Machine-learning estimates (not first-principles results)

Al0.625Ga0.375Sb/Al0.8125Ga0.1875Sb on In0.5625Al0.4375P(001) by ML-HSE06 with spin–orbit coupling (remark: this method failed a lab check) -> hole barrier from the first layer into the second 0.12 eV
In0.375Ga0.625As/Al0.875Ga0.125As on GaAs(001) by ML-HSE06 with spin–orbit coupling (remark: this method failed a lab check) -> hole barrier from the first layer into the second 0.65 eV
interface of Al0.9375Ga0.0625As0.25P0.75 with ZnSe0.9375Te0.0625 grown on AlP0.8125Sb0.1875(001) by ML-HSE06 with spin–orbit coupling (remark: this method failed a lab check) -> hole barrier from the first layer into the second -0.02 eV
interface of In0.1875Ga0.8125N with In0.125Al0.875N grown on ZnO(10−10) by ML-HSE06 with spin–orbit coupling (remark: this method failed a lab check) -> hole barrier from the first layer into the second 0.49 eV
Si0.84375Ge0.0625Sn0.09375/Si0.0625Ge0.9375 on Si0.75Ge0.25(001) by ML-HSE06 with spin–orbit coupling (remark: this method failed a lab check) -> hole barrier from the first layer into the second -0.54 eV
interface of In0.125Ga0.875As0.6875P0.3125 with Al0.3125Ga0.6875As0.875Sb0.125 grown on AlAs0.8125P0.1875(001) by ML-HSE06 with spin–orbit coupling (remark: this method failed a lab check) -> hole barrier from the first layer into the second -0.18 eV
interface of In0.3125Ga0.6875As0.3125Sb0.6875 with In0.25Al0.75As0.375Sb0.625 grown on Al0.3125Ga0.6875Sb(001) by ML-HSE06 with spin–orbit coupling (remark: this method failed a lab check) -> hole barrier from the first layer into the second 0.37 eV
interface of GaAs0.5Sb0.5 with AlAs0.9375P0.0625 grown on GaAs(001) by ML-HSE06 with spin–orbit coupling (remark: this method failed a lab check) -> hole barrier from the first layer into the second 1.29 eV
interface of InAs with Hg0.625Mg0.375Se0.75Te0.25 grown on GaSb(001) by ML-HSE06 with spin–orbit coupling (remark: this method failed a lab check) -> hole barrier from the first layer into the second 0.32 eV
Al0.75Ga0.25As0.4375P0.5625/AlAs0.9375P0.0625 on GaP0.75Sb0.25(001) by ML-HSE06 with spin–orbit coupling (remark: this method failed a lab check) -> hole barrier from the first layer into the second -0.09 eV
interface of In0.25Ga0.75As0.5P0.5 with Al0.625Ga0.375As0.5Sb0.5 grown on InAs(110) by ML-HSE06 with spin–orbit coupling (remark: this method failed a lab check) -> hole barrier from the first layer into the second -0.05 eV
interface of Si0.125Ge0.875 with Cd0.0625Mg0.9375S grown on GaP0.375Sb0.625(001) by ML-HSE06 with spin–orbit coupling (remark: this method failed a lab check) -> hole barrier from the first layer into the second 2.45 eV
interface of In0.4375Al0.3125Ga0.25P with In0.3125Al0.125Ga0.5625P grown on GaAs(001) by ML-HSE06 with spin–orbit coupling (remark: this method failed a lab check) -> hole barrier from the first layer into the second -0.16 eV
interface of InAs0.875Sb0.125 with In0.6875Al0.3125As0.6875Sb0.3125 grown on InP(110) by ML-HSE06 with spin–orbit coupling (remark: this method failed a lab check) -> hole barrier from the first layer into the second 0.00 eV
interface of Hg0.5Zn0.5S with ZnS0.125Se0.8125Te0.0625 grown on ZnSe(001) by ML-HSE06 with spin–orbit coupling (remark: this method failed a lab check) -> hole barrier from the first layer into the second -0.37 eV
In0.1875Al0.125Ga0.6875As/In0.25Ga0.75P on InP(110) by ML-HSE06 with spin–orbit coupling (remark: this method failed a lab check) -> hole barrier from the first layer into the second 0.20 eV
interface of In0.125Ga0.875Sb with InAs0.9375Sb0.0625 grown on In0.5625Ga0.4375As(110) by ML-HSE06 with spin–orbit coupling (remark: this method failed a lab check) -> hole barrier from the first layer into the second 0.64 eV
Hg0.125Zn0.875Se0.9375Te0.0625/In0.125Al0.0625Ga0.8125As on GaAs(001) by ML-HSE06 with spin–orbit coupling (remark: this method failed a lab check) -> hole barrier from the first layer into the second -0.58 eV
interface of AlAs0.75P0.25 with Ge grown on Cd0.3125Mg0.6875S(001) by ML-HSE06 with spin–orbit coupling (remark: this method failed a lab check) -> hole barrier from the first layer into the second -1.28 eV
interface of In0.25Ga0.75As0.375P0.625 with AlP grown on GaAs(001) by ML-HSE06 with spin–orbit coupling (remark: this method failed a lab check) -> hole barrier from the first layer into the second 0.66 eV
interface of In0.8125Ga0.1875As with In0.8125Al0.1875As0.75P0.25 grown on InP(001) by ML-HSE06 with spin–orbit coupling (remark: this method failed a lab check) -> hole barrier from the first layer into the second 0.23 eV
interface of Cd0.75Mg0.25S0.3125Se0.625Te0.0625 with InAs grown on InP(001) by ML-HSE06 with spin–orbit coupling (remark: this method failed a lab check) -> hole barrier from the first layer into the second -1.04 eV
In0.8125Ga0.1875As0.6875P0.3125/AlP on GaP(001) by ML-HSE06 with spin–orbit coupling (remark: this method failed a lab check) -> hole barrier from the first layer into the second 1.37 eV
In0.3125Al0.6875As/InP on Al0.875Ga0.125P0.6875Sb0.3125(110) by ML-HSE06 with spin–orbit coupling (remark: this method failed a lab check) -> hole barrier from the first layer into the second 0.05 eV
interface of GaSb with Al0.625Ga0.375As0.375Sb0.625 grown on InP(001) by ML-HSE06 with spin–orbit coupling (remark: this method failed a lab check) -> hole barrier from the first layer into the second 0.62 eV
In0.25Ga0.75As/In0.1875Al0.8125As on InP(001) by ML-HSE06 with spin–orbit coupling (remark: this method failed a lab check) -> hole barrier from the first layer into the second 0.43 eV
interface of In0.4375Ga0.5625As0.25P0.75 with In0.625Al0.375As0.375Sb0.625 grown on InAs(001) by ML-HSE06 with spin–orbit coupling (remark: this method failed a lab check) -> hole barrier from the first layer into the second -0.33 eV
interface of GaAs0.25P0.75 with In0.125Al0.875As grown on Ge(001) by ML-HSE06 with spin–orbit coupling (remark: this method failed a lab check) -> hole barrier from the first layer into the second 0.28 eV
interface of GaAs0.1875P0.8125 with AlP grown on GaAs(110) by ML-HSE06 with spin–orbit coupling (remark: this method failed a lab check) -> hole barrier from the first layer into the second 0.67 eV
interface of GaAs0.25P0.75 with AlAs0.8125P0.1875 grown on GaAs(001) by ML-HSE06 with spin–orbit coupling (remark: this method failed a lab check) -> hole barrier from the first layer into the second 0.45 eV
Si0.9375Sn0.0625/Si0.8125Ge0.1875 on Si0.25Ge0.75(001) by ML-HSE06 with spin–orbit coupling (remark: this method failed a lab check) -> hole barrier from the first layer into the second -0.02 eV
interface of In0.375Ga0.625As0.8125Sb0.1875 with In0.25Al0.4375Ga0.3125As0.25P0.3125Sb0.4375 grown on InAs(001) by ML-HSE06 with spin–orbit coupling (remark: this method failed a lab check) -> hole barrier from the first layer into the second 0.15 eV